Estimated by a model fitted to DFT

According to surrogate DFT-HSE06, a K-on-In substitution complexed with interstitial vanadium in c-indium oxide has an E_bind ((K_In–vanadium_i)⁺ formed from K_In²⁻ + vanadium_i³⁺, energy cost of separating the pair) of 2.85 eV.

At the ML-HSE06 level, a complex of an Ag_In substitution and Li at a Zn site in crystalline InGaZnO4, with Ga and Zn ordered in rows shows a binding energy (positive if they attract) (Ag_In(-2) + Li_Zn(-1) → Ag_In–Li_Zn(-3)) of -0.64 eV.

At the ML-predicted HSE06 level, the Mg-on-Al substitution and a single Cr interstitial side by side in rhombohedral LaAlO3 (space group R-3c) shows a binding energy at E_F = the conduction band's bottom of 0.11 eV.

At the ML-estimated HSE06 level, F on O's site next to Hf on Ti's site in anatase (TiO2) shows a binding energy of the pair in charge state +1 of -0.1 eV.